Surrogate-model predictions

## I4/mmm NbGa3(112)/Fm-3m Cu(111)
estimated r2SCAN+rVV10 results
work per unit area to separate the interface into two free surfaces: 3 J/m2

## Fm-3m ZrO2(110)/R-3c NdAlO3(10-14)
estimated r2SCAN+rVV10 results
work per unit area to separate the interface into two free surfaces: 2.2 J/m2

## P6222 TaGe2(0001) on Pnma PtSi(101)
estimated r2SCAN+rVV10 results
work per unit area to separate the interface into two free surfaces: 2.8 J/m2

## P-62m TaN(11-20)/R-3m Ti8C5(01-12)
estimated r2SCAN+rVV10 results
work per unit area to separate the interface into two free surfaces: 2.9 J/m2

## P63/mcm Zr5Si3(10-10)/Pca21 CoAsS(100)
estimated r2SCAN+rVV10 results
remark: this method failed a lab check: work of separation
work per unit area to separate the interface into two free surfaces: 3 J/m2

## C2/m TiO(001) on R-3m CuAlO2(01-12)
estimated r2SCAN+rVV10 results
remark: this method failed a lab check: work of separation
work per unit area to separate the interface into two free surfaces: 1.2 J/m2

## P63/mmc Ta2GaC(0001)/R-3 In6WO12(11-20)
estimated r2SCAN+rVV10 results
remark: this method failed a lab check: work of separation
work per unit area to separate the interface into two free surfaces: 3.2 J/m2

## C2/m MgV2O6(001) on P212121 ZnO2H2(001)
estimated r2SCAN+rVV10 results
work per unit area to separate the interface into two free surfaces: 1 J/m2

## R-3m Y2C(0001)/Pnma Ca2Sn(001)
estimated r2SCAN+rVV10 results
remark: this method failed a lab check: work of separation
work per unit area to separate the interface into two free surfaces: 1.3 J/m2

## P63/mmc Ti3Al(0001)/P-6m2 LiPd(0001)
estimated r2SCAN+rVV10 results
work per unit area to separate the interface into two free surfaces: 4.2 J/m2

## P42/mnm MgTa2O6(101)/I41/a BaAu2O4(110)
estimated r2SCAN+rVV10 results
work per unit area to separate the interface into two free surfaces: 0.9 J/m2

## R-3m KSmS2(10-14) on Fd-3m ZnGa2O4(100)
estimated r2SCAN+rVV10 results
work per unit area to separate the interface into two free surfaces: 1.3 J/m2

## Cmcm ZrSi2(021) on Pm-3m TiTc(100)
estimated r2SCAN+rVV10 results
work per unit area to separate the interface into two free surfaces: 5 J/m2

## I41/amd Mo2N(100)/P63/mmc ZrNi3(10-10)
estimated r2SCAN+rVV10 results
work per unit area to separate the interface into two free surfaces: 3.9 J/m2

## Pm-3m ZrRu(100)/Pm-3m CsPbF3(100)
estimated r2SCAN+rVV10 results
remark: this method failed a lab check: work of separation
work per unit area to separate the interface into two free surfaces: 1.8 J/m2

## P63/mmc NiAs(10-10)/I4/mmm TiAl3(101)
estimated r2SCAN+rVV10 results
work per unit area to separate the interface into two free surfaces: 2.8 J/m2

## I4/mmm In(101)/Pm-3m ThRh3(110)
estimated r2SCAN+rVV10 results
work per unit area to separate the interface into two free surfaces: 3.6 J/m2

## Pnma SrGd2O4(001) on I23 Bi12GeO20(100)
estimated r2SCAN+rVV10 results
work per unit area to separate the interface into two free surfaces: 1.3 J/m2

## Pm-3n Nb3Au(110)/Pnma Ir2Si(100)
estimated r2SCAN+rVV10 results
work per unit area to separate the interface into two free surfaces: 5.7 J/m2

## Fm-3m CoSi2(110)/Ia-3 Dy2O3(110)
estimated r2SCAN+rVV10 results
remark: this method failed a lab check: work of separation
work per unit area to separate the interface into two free surfaces: 1.7 J/m2

## Pm-3m Cu3Au(100)/P63/mmc Ta2AlC(0001)
estimated r2SCAN+rVV10 results
work per unit area to separate the interface into two free surfaces: 4.9 J/m2

## Fm-3m Rh(110) on P-6m2 ZrTe(11-20)
estimated r2SCAN+rVV10 results
work per unit area to separate the interface into two free surfaces: 3.5 J/m2

## Pm-3m TiTc(100) on P213 RuSi(110)
estimated r2SCAN+rVV10 results
remark: this method failed a lab check: work of separation
work per unit area to separate the interface into two free surfaces: 4.9 J/m2

## Pm-3m TiIr3(110)/R-3c Ni3C(10-14)
estimated r2SCAN+rVV10 results
work per unit area to separate the interface into two free surfaces: 5 J/m2